Task: estimate the ML model of a dielectric-dependent hybrid + spin-orbit coupling result for the junction between PbZrxHf1−xO3 (x = 0.25) and LaScxLu1−xO3 (x = 0.25), pseudomorphic on SrZrO3(001) (remark: this method failed a lab check).
Answer: conduction-band offset (second layer minus the first layer) 2.8 eV

Task: estimate the ML model of a dielectric-dependent hybrid + spin-orbit coupling result for the junction between La0.5Y0.5Sc0.25In0.75O3 and BaZrO3, pseudomorphic on La0.5Bi0.5In0.5Y0.5O3(001) (remark: this method failed a lab check).
Answer: conduction-band offset (second layer minus the first layer) -0.4 eV

Q: What does an ML model of a dielectric-dependent hybrid + spin-orbit coupling give for the junction between β-AlxIn1−xGaO3 (x = 0.75) and β-(AlxGa1−x)2O3 (x = 0.25), pseudomorphic on β-Ga2O3(010) (remark: this method failed a lab check)?
A: The conduction-band offset (second layer minus the first layer) is 0.0 eV.

Task: estimate the ML model of a dielectric-dependent hybrid + spin-orbit coupling result for the junction between SrZrxTi1−xO3 (x = 0.25) and NaSbO3, pseudomorphic on LaAl0.5Ga0.5O3(001) (remark: this method failed a lab check).
Answer: conduction-band offset (second layer minus the first layer) -1.0 eV

Task: estimate the ML model of a dielectric-dependent hybrid + spin-orbit coupling result for the junction between AgNbO3 and BaxCa1−xHfO3 (x = 0.5), pseudomorphic on SrZr0.25Sn0.75O3(001) (remark: this method failed a lab check).
Answer: conduction-band offset (second layer minus the first layer) 2.7 eV

Q: What does an ML model of a dielectric-dependent hybrid + spin-orbit coupling give for the junction between PbSnxTi1−xO3 (x = 0.25) and LaGaxSc1−xO3 (x = 0.5), pseudomorphic on YIn0.75Lu0.25O3(001) (remark: this method failed a lab check)?
A: The conduction-band offset (second layer minus the first layer) is 3.0 eV.

Task: estimate the ML model of a dielectric-dependent hybrid + spin-orbit coupling result for the junction between β-Al0.25In0.25Ga1.5O3 and β-AlxIn1−xGaO3 (x = 0.5), pseudomorphic on β-Ga2O3(−201) (remark: this method failed a lab check).
Answer: conduction-band offset (second layer minus the first layer) 0.0 eV

Q: What does an ML model of a dielectric-dependent hybrid + spin-orbit coupling give for β-AlIn0.5Ga0.5O3/β-Al0.5In0.5GaO3 on β-Ga2O3(010) (remark: this method failed a lab check)?
A: The conduction-band offset (second layer minus the first layer) is -0.1 eV.

Task: estimate the ML model of a dielectric-dependent hybrid + spin-orbit coupling result for the junction between β-(InxGa1−x)2O3 (x = 0.125) and β-(AlxGa1−x)2O3 (x = 0.75), pseudomorphic on β-Ga2O3(001) (remark: this method failed a lab check).
Answer: conduction-band offset (second layer minus the first layer) 1.4 eV

Q: What does an ML model of a dielectric-dependent hybrid + spin-orbit coupling give for the junction between SrTiO3 and LaxY1−xScO3 (x = 0.5), pseudomorphic on SrTiO3(001) (remark: this method failed a lab check)?
A: The conduction-band offset (second layer minus the first layer) is 2.7 eV.

Task: estimate the ML model of a dielectric-dependent hybrid + spin-orbit coupling result for β-Al1.5Ga0.5O3/β-In0.25Ga1.75O3 on β-Al0.5In0.25Ga1.25O3(010) (remark: this method failed a lab check).
Answer: conduction-band offset (second layer minus the first layer) -1.7 eV

Q: What does an ML model of a dielectric-dependent hybrid + spin-orbit coupling give for the junction between YScO3 and LaxY1−xScO3 (x = 0.5), pseudomorphic on PbHf0.75Sn0.25O3(001) (remark: this method failed a lab check)?
A: The conduction-band offset (second layer minus the first layer) is -0.2 eV.